This document contains no calculations or measurements, only machine-learned estimates of what each named method would give. Some random noise has been added.

The table lists the estimated r2SCAN interfacial work of separation (both surfaces relaxed, impurity retained by the one that binds it more strongly) for Ir(001) on TiO2-ended cubic perovskite-type BaTiO3(001) with 1/3 ML of O trapped beneath the film (remark: not checked against measurements) as 0.6 J/m².
The estimated r2SCAN value of the interface segregation energy (lowest-energy interface site minus semiconductor bulk site) for the Sn_Ge substitutional defect in the interfacial region of IrGe (MnP type)/Ge(110) (remark: an idealized interface) is -0.60 eV.
Within the estimated r2SCAN approximation, the segregation energy (final minus initial energy as the dopant leaves the semiconductor interior for the best interface site) for the Hf_i defect at the TiOs/Si(111) interface (remark: an idealized interface) takes the value -3.3 eV.
Within estimated HSE06, the neutral complex binding energy for Fe substituting for In in the first coordination shell of a single In vacancy in InGaAs2 (P-4m2) comes to 0.42 eV.
The predicted interfacial segregation energy (energy at the preferred interface site, taking the semiconductor interior as zero) for C substituting for Si at an interface site in the Sb/Si(110) stack (remark: an idealized interface), using estimated r2SCAN, is -0.17 eV.
The table lists the estimated HSE06 neutral-state binding energy for the Co-on-Si substitution adjacent to the Li_i defect in zircon, ZrSiO4 as 5.4 eV.
For a defect pair in bixbyite In2O3 with one As atom in place of a host In atom next to Cr at an interstitial site (remark: all defects neutral), the defect-pair binding energy expected from estimated HSE06 is 1.4 eV.
